Sr3LaMg8 [R3m, No. 160], (01-12) slab; ML-r2SCAN; work function 2.96 eV
BaSn0.75Ti0.25O3/LaLuO3 on K0.5Na0.5NbO3(001); an ML model of a dielectric-dependent hybrid + SOC (remark: this method failed a lab check); electron barrier from the first layer into the second 2.76 eV
MnGeSe4 [P2/m, No. 10]; ML-r2SCAN+rVV10 (remark: without LO-TO splitting); top optical phonon 295 cm-1
C14H20PtN2O10 [P-1, No. 2]; ML-r2SCAN+rVV10; bulk modulus 18.7 GPa
amorphous SiO2/HfO2 with an oxide layer of 75% Au and 25% P; ML-r2SCAN (remark: a learned potential made the glass; this method failed a lab check; the HfO2 is largely crystalline); threshold shift -0.703 V
CsCa(N3)3 [Pmma]; ML-HSE06; electronic permittivity 2.73
Y3RuO [C2/m, No. 12]; ML-PBEsol; shear modulus 40.3 GPa
Sr4GeSn [R-3m]; ML-r2SCAN; shear modulus 18.5 GPa